Approximate values from a learned model for known or invented materials:

[ML-r²SCAN] YScAlZn4Pd5 in I4mm: imaginary part of the interband dielectric function at 2 eV = 12
[ML-r2SCAN+rVV10] PuNBr in P4/nmm: imaginary part of the interband dielectric function at 2 eV = 2.8
[ML-r2SCAN+rVV10] NiGa2Te4 in P1: imaginary part of the interband dielectric function at 2 eV = 8
[ML-r²SCAN] SrMgIn6 in P4/mmm: imaginary part of the interband dielectric function at 2 eV = 23
[ML-r²SCAN] Sc3RuAl2 intermetallic in P4/mmm: imaginary part of the interband dielectric function at 2 eV = 28
[ML-r2SCAN+rVV10] CsTlSb in P-1: imaginary part of the interband dielectric function at 2 eV = 7
[ML-r²SCAN] ErRuPdGe2 in Pm: imaginary part of the interband dielectric function at 2 eV = 17
[ML-r²SCAN] MnBMo4N7 in P4mm: imaginary part of the interband dielectric function at 2 eV = 14
[ML-r²SCAN] MgZn2Al intermetallic in P4/mmm: imaginary part of the interband dielectric function at 2 eV = 26
[ML-r²SCAN] Mg2MnAu4Al intermetallic in R-3m: imaginary part of the interband dielectric function at 2 eV = 19
[ML-r²SCAN] La3Rh9Zn3Si2 in P-62m: imaginary part of the interband dielectric function at 2 eV = 20
[ML-r²SCAN] TiNiAsIn in F-43m: imaginary part of the interband dielectric function at 2 eV = 18
[ML-r²SCAN] zirconium iridium carbide ZrIr6C5 in Cmmm: imaginary part of the interband dielectric function at 2 eV = 20
[ML-r²SCAN] BaSr5Cu3Pt4 intermetallic in Fm-3m: imaginary part of the interband dielectric function at 2 eV = 13
[ML-r²SCAN] ScHfNiRh in F-43m: imaginary part of the interband dielectric function at 2 eV = 8
[ML-r²SCAN] Mn2NbAl4Ni intermetallic in P4/mmm: imaginary part of the interband dielectric function at 2 eV = 20
[ML-r²SCAN] Mn6Rh5Ga intermetallic in Cmmm: imaginary part of the interband dielectric function at 2 eV = 24
[ML-r²SCAN] La2Se4AuSb3 in P-4m2: imaginary part of the interband dielectric function at 2 eV = 12
[ML-r²SCAN] ZrAg5SnAs3 in P63mc: imaginary part of the interband dielectric function at 2 eV = 24
[ML-r²SCAN] AlPdAuZr in R3m: imaginary part of the interband dielectric function at 2 eV = 15
[ML-r²SCAN] Sr2In intermetallic in Pnma: imaginary part of the interband dielectric function at 2 eV = 14
[ML-r²SCAN] Mn2PdAl intermetallic in I4/mmm: imaginary part of the interband dielectric function at 2 eV = 17
[ML-r²SCAN] Al2TaCo3 intermetallic in Cmmm: imaginary part of the interband dielectric function at 2 eV = 17
[ML-r²SCAN] Ga3Pd2Au2 intermetallic in C2/m: imaginary part of the interband dielectric function at 2 eV = 18